Estimated by a model fitted to DFT

Within estimated HSE06, Be on Si's site next to Cl on Si's site in 4H-SiC in P63mc is found to have a binding energy E_b (Be_Si⁻² + Cl_Si⁰ → (Be_Si-Cl_Si)⁻², isolated defects minus complex) of 0.71 eV.

Within ML-predicted HSE06, the complex formed by interstitial F and interstitial H in β-Ga₂O₃ is found to have a binding energy E_b (E_F at midgap, isolated defects minus complex) of 0.97 eV.